Estimated by a model fitted to DFT

When Im-3m V(110) on Im-3m Mo(110) is calculated with ML-predicted r2SCAN+rVV10, the work of separation W_sep is 5.63 J/m2.
When cubic YbIn(110) grown on cubic ZrC(100) is calculated with ML-predicted r2SCAN+rVV10, the work of separation W_sep is 1.94 J/m2.
When hexagonal Co(0001) grown on orthorhombic NiGe(001) is calculated with ML-predicted r2SCAN+rVV10, the work of separation W_sep is 2.97 J/m2.
When rhombohedral RbTmS2(10-11) grown on hexagonal PbI2(0001) is calculated with ML-predicted r2SCAN+rVV10, the work of separation W_sep is 0.21 J/m2.
When cubic PbSe(100) grown on orthorhombic Sr3As4(010) is calculated with ML-predicted r2SCAN+rVV10, the work of separation W_sep is 0.7 J/m2.
When hexagonal Ti2AlN(0001) grown on rhombohedral TeO3(01-12) is calculated with ML-predicted r2SCAN+rVV10 (remark: this method failed a lab check: work of separation), the work of separation W_sep is 10.65 J/m2.
When trigonal Sc2C(0001) grown on rhombohedral ZnTiO3(10-14) is calculated with ML-predicted r2SCAN+rVV10 (remark: this method failed a lab check: work of separation), the work of separation W_sep is 2.96 J/m2.
When fluorite-type ThO2(111) with a Sn(100) overlayer is calculated with ML-predicted r2SCAN+rVV10 (remark: this method failed a lab check: a work of adhesion's change between two substrates), the work of separation W_sep is 0.47 J/m2.
When TiAl(101) on Sr-ended SrVO3(001) (cubic perovskite structure) is calculated with ML-predicted r2SCAN+rVV10 (remark: this method has passed no lab check, and failed one on pairs that react), the work of separation W_sep is 1.02 J/m2.
We ran ML-predicted r2SCAN+rVV10 on orthorhombic RbO(011) grown on rhombohedral SmSI(0001) and found that its work of separation W_sep is 0.31 J/m2.
We ran ML-predicted r2SCAN+rVV10 on tetragonal SrGa4(112) grown on cubic TiC(100) and found that its work of separation W_sep is 1.63 J/m2.
We ran ML-predicted r2SCAN+rVV10 on tetragonal TaO2(110) grown on tetragonal W2B(211) and found that its work of separation W_sep is 2.5 J/m2.
When cubic ErSb(100) grown on rhombohedral GeSb2Te4(0001) is calculated with ML-predicted r2SCAN+rVV10 (remark: this method failed a lab check: work of separation), the work of separation W_sep is 0.43 J/m2.
When Ta-terminated TaN(10−12) (tungsten carbide type) with a Zr(0001) overlayer is calculated with ML-predicted r2SCAN+rVV10 (remark: this method has passed no lab check, and failed one on pairs that react), the work of separation W_sep is 3.88 J/m2.
When BN(0001) (layered boron nitride type) with a Pt(001) overlayer is calculated with ML-predicted r2SCAN+rVV10 (remark: this method failed its lab check), the work of separation W_sep is 0.49 J/m2.
We ran ML-predicted r2SCAN+rVV10 on cubic Ag(100) grown on hexagonal LaCu2(0001) and found that its work of separation W_sep is 2.19 J/m2.
We ran ML-predicted r2SCAN+rVV10 on tetragonal Ba2OTe(001) grown on cubic Cs2SnCl6(100) and found that its work of separation W_sep is 0.21 J/m2.
When trigonal Ta2C(01-11) grown on cubic Ir2P(100) is calculated with ML-predicted r2SCAN+rVV10, the work of separation W_sep is 5.88 J/m2.
When B-terminated CuAl2-type Ta2B(001) with a Rh(001) overlayer is calculated with ML-predicted r2SCAN+rVV10 (remark: this method has passed no lab check, and failed one on pairs that react), the work of separation W_sep is 5.63 J/m2.
We ran ML-predicted r2SCAN+rVV10 on tetragonal MoSi2(110) grown on cubic K2Se(111) (remark: this method failed a lab check: work of separation) and found that its work of separation W_sep is 0.43 J/m2.
We ran ML-predicted r2SCAN+rVV10 on tetragonal TaP(101) grown on hexagonal ZrTe(10-10) and found that its work of separation W_sep is 0.71 J/m2.
When Pm-3m BaSnO3(100) on P-42m AgIn5Se8(001) is calculated with ML-predicted r2SCAN+rVV10, the work of separation W_sep is 0.71 J/m2.
We ran ML-predicted r2SCAN+rVV10 on Immm Nb3B4(001) on P42/m PdS(110) (remark: this method failed a lab check: work of separation) and found that its work of separation W_sep is 2.9 J/m2.
When hexagonal Mg(0001) grown on cubic AlSb(111)A is calculated with ML-predicted r2SCAN+rVV10 (remark: this method failed a lab check: work of separation), the work of separation W_sep is 0.84 J/m2.
We ran ML-predicted r2SCAN+rVV10 on Pm-3m LaPb3(110) on P4/mmm CuAu(001) and found that its work of separation W_sep is 2.32 J/m2.
When cubic PtAl(110) grown on cubic ScPt(110) is calculated with ML-predicted r2SCAN+rVV10, the work of separation W_sep is 3.21 J/m2.
We ran ML-predicted r2SCAN+rVV10 on TiSi2(111) [Fddd] grown on monoclinic ZrMo2O8(001) (remark: this method failed a lab check: work of separation) and found that its work of separation W_sep is 0.85 J/m2.
When Cmce CoGe2(111) on I4/mcm Mo2B(001) is calculated with ML-predicted r2SCAN+rVV10, the work of separation W_sep is 4.01 J/m2.
We ran ML-predicted r2SCAN+rVV10 on hexagonal SrAgP(10-12) grown on cubic BaF2(111) and found that its work of separation W_sep is 0.71 J/m2.
We ran ML-predicted r2SCAN+rVV10 on orthorhombic V3B4(110) grown on tetragonal Th2N2Te(101) (remark: this method failed a lab check: work of separation) and found that its work of separation W_sep is 2.52 J/m2.
We ran ML-predicted r2SCAN+rVV10 on anti-anatase-type Mo2N(100) with a Cu(001) overlayer (remark: this method has passed no lab check, and failed one on pairs that react) and found that its work of separation W_sep is 2.96 J/m2.
We ran ML-predicted r2SCAN+rVV10 on cubic LaSn3(100) grown on cubic CdTe(100) (remark: this method failed a lab check: work of separation) and found that its work of separation W_sep is 1.08 J/m2.